Crystal; Space group; Theory; Remark; Result
TiCu2Al/β-Ga2O3(-201) metal-semiconductor junction; -; ML-r2SCAN with HSE06 band edges; this method failed a lab check; n-type Schottky barrier -0.2 eV
VZn3/O-terminated diamond(001) metal-semiconductor junction; -; ML-r2SCAN with HSE06 band edges; this method failed a lab check; n-type Schottky barrier 3.2 eV
a-Ta–Zr–Al–Ge–O (14.2 at.% Ta, 8.7 at.% Zr, 7.4 at.% Al, 1.9 at.% Ge and 67.8 at.% O); -; ML-r2SCAN+rVV10; a learned potential made the glass; formation energy per atom -3.2 eV atom⁻¹
MoLi2S4; I-42m, no. 121; ML-DD-r2SCANH with spin-orbit coupling; -; predicted band-gap energy 2.9 eV
PtBaAsO6; P312, no. 149; ML-r2SCAN, quasi-harmonic to first order; -; mean linear thermal expansion coefficient at 300 K from r2SCAN 6 ppm/K
Sn3AlBa; Cmcm, no. 63; ML-r²SCAN; -; plasma frequency 5.1 eV
a-Nd2Be2O5/monolayer MoS2; -; ML-r2SCAN with hybrid band edges; "a learned potential made the glass; this method failed a lab check; 4f levels left out"; conduction band step from MoS2 to Nd2Be2O5 3.7 eV
Ga2MgTe2Se2; C2, no. 5; ML-r2SCAN+rVV10; -; electron effective mass 0.3 m₀